Estimated by a model fitted to DFT

Cmcm ScGe$_2$(021) covered by Fm-3m Al(111) by estimated r²SCAN+rVV10 -> work of separation 1.9 J/m²
P6$_3$/mmc CuS(0001) covered by I4$_1$md TaP(103) by estimated r²SCAN+rVV10 -> work of separation 1.5 J/m²
Fm-3m Au(111) covered by I4/mmm NbGa$_3$(101) by estimated r²SCAN+rVV10 -> work of separation 2.7 J/m²
Fd-3m Mg$_2$GeO$_4$(110) covered by P-4m2 AlInAs$_2$(100) [zincblende (110)] by estimated r²SCAN+rVV10 -> work of separation 2.3 J/m²
R-3m RbSmO$_2$(10-11) covered by I4$_1$/amd Mg$_2$NF(001) by estimated r²SCAN+rVV10 -> work of separation 0.5 J/m²
Al(001) on ZrO2(210) (polar orthorhombic hafnia structure) by estimated r²SCAN+rVV10 (remark: this method failed a lab check: a work of adhesion's change between two substrates) -> work of separation 1.2 J/m²
P63/mmc AuSn(10-10) on Fd-3m NdPt2(100) by estimated r²SCAN+rVV10 -> work of separation 2.5 J/m²
P4$_2$/mnm RuO$_2$(100) covered by P4/mbm Mo$_3$B$_2$(201) by estimated r²SCAN+rVV10 -> work of separation 4 J/m²